Estimated by a model fitted to DFT

Within surrogate r²SCAN+rVV10, hexagonal Hf<sub>3</sub>Al<sub>3</sub>C<sub>5</sub>(0001) on zinc-blende ZnTe(111)B (remark: this method failed a lab check: work of separation) is found to have a separation work of 1.32 J m-2. hexagonal ScB<sub>2</sub>(0001) on perovskite YScO<sub>3</sub>(100) was studied in surrogate r²SCAN+rVV10 (remark: this method failed a lab check: work of separation), where its separation work equals 2.23 J m-2. a La(111)/PtSi(111) stack was studied in surrogate r²SCAN+rVV10 (remark: this method has passed no lab check, and failed one on pairs that react), where its ideal work of separation (W<sub>sep</sub>) equals 3.11 J m-2. Fm-3m Ag(110) on I-4m2 KGa3(112) was studied in surrogate r²SCAN+rVV10 (remark: this method failed a lab check: work of separation), where its separation work equals 1.54 J m-2. Within surrogate r²SCAN+rVV10, orthorhombic In<sub>4</sub>Se<sub>3</sub>(100) on orthorhombic K<sub>2</sub>PtS<sub>2</sub>(001) is found to have a separation work of 0.42 J m-2. Within surrogate r²SCAN+rVV10, hexagonal YCu<sub>5</sub>(0001) on orthorhombic SrCaSn(001) (remark: this method failed a lab check: work of separation) is found to have a separation work of 1.91 J m-2. hexagonal Hf<sub>5</sub>Al<sub>3</sub>N(10-10) on tetragonal Ga<sub>2</sub>AsP(112) [zincblende (110)] was studied in surrogate r²SCAN+rVV10 (remark: this method failed a lab check: work of separation), where its separation work equals 2.12 J m-2. a W(110)/TiSi-terminated Ti<sub>5</sub>Si<sub>3</sub>(0001) stack was studied in surrogate r²SCAN+rVV10 (remark: this method has passed no lab check, and failed one on pairs that react), where its ideal work of separation (W<sub>sep</sub>) equals 4.67 J m-2.